Surrogate-model predictions

We ran ML-predicted HSE on Sc incorporated on the Hf sublattice paired with Si incorporated on the Hf sublattice (Sc_Hf–Si_Hf) in monoclinic hafnium dioxide (No. 14) (remark: shallow levels aren't counted) and found that its double donor level (2+/+) above Ev is 0.26 eV.